These calculated values have been blurred a little, so none is exact.

Within the approximate HSE06 with spin–orbit coupling approximation, the conduction band offset Ec(second layer) − Ec(first layer) for a SiGe (Ge content 68.75%)/GeSn (Sn content 9.375%) heterostructure on Ge(110) takes the value -0.1 eV.
Note on Ge_Al or Ge_Ga at the Al₀.₂₅Ga₀.₇₅N/GaN(0001) interface (sheet concentration of 2.85×10¹⁴ atoms/cm²): segregation energy from bulk GaN with approximate r2SCAN is about -0.05 eV.
When v_Si-mediated Ge_Si diffusion in 3C-SiC (charge state -1, unpaired electrons: 3) (remark: If the spin changes on the way, to 1 unpaired electrons, the barrier in r2SCAN could be as low as 3.52 eV; If the spin changes on the way, to 1 unpaired electrons, the barrier in HSE06 could be as low as 3.47 eV) is treated with approximate r2SCAN, the energy barrier for three-dimensional migration is about 3.8 eV.
The approximate r2SCAN (VASP, on a learned potential's structure, cutoff ev: 450, mesh ang: 32, semicore: True) functional places the energy of segregation per defect for a (10-15) ruthenium grain boundary decorated with an interstitial S atom in void 3 and a substitutional C atom on the dilated lattice site at about -1.11 eV.
For the C–C complex (C_N–C_N) in sinoite (Si₂N₂O), the (0/1−) acceptor level above the valence band expected from approximate r2SCAN is 2.12 eV.
With the approximate HSE06 functional, the binding energy of the complex (energy released on pairing) for neutral defects for the Y–H complex (Y_La–Hᵢ) in A-La₂O₃ works out to about 0.16 eV.
Property: valence band offset Ev(first layer) − Ev(second layer); system: an In₀.₅₆₂₅Al₀.₀₆₂₅Ga₀.₃₇₅P/AlGaAs (Al content 81.25%) heterostructure on Al₀.₁₂₅Ga₀.₈₇₅As(001); approximate HSE06 with spin–orbit coupling value: about -0.05 eV.
In this work, the energy barrier for three-dimensional migration for migration of the Cr interstitial in bixbyite In₂O₃ (charge state +3, unpaired electrons: 3) (remark: r2SCAN's barrier changed by -0.30 eV from the smaller supercell to the larger, so it may not be converged in the cell's size) at the approximate r2SCAN level is 1.81 eV.
Estimated metastable (2+/1+) double donor level above the valence band for Be on In's site next to N on P's site in zinc-blende InP (F-43m) (approximate HSE06): about 0.53 eV.
